Estimated by a model fitted to DFT

At the surrogate r2SCAN+rVV10 level, P6/mmm TiB2(0001) on P63/mmc Ti2AlC(0001) shows a work of separation of 8.42 J/m².

At the surrogate r2SCAN+rVV10 level, Fm-3m KBr(100) on R-3m MgCN2(01-12) shows a work of separation of 0.27 J/m².